Output of a DFT surrogate (not calculations):

With ML-r2SCAN with HSE06 band edges, we obtain for a Mn-on-Cu substitution (Mn$_\text{Cu}$) in triclinic Ag$_3$Cu$_3$P$_2$S$_8$ (P1) (remark: further charges may be stable) a donor level (+1/0) above E$_v$ of 1.79 eV. With ML-RPBE, we obtain for the (100) facet of cubic europium boride EuB$_6$ (Pm-3m) a DFT (RPBE) adsorption energy for Cl* of -2.51 eV.